# Neural-network predictions for possibly hypothetical materials (not calculations)

HfTa3Co4 (Pmmm) / ML-r2SCAN / transverse sound speed 2.57 km/s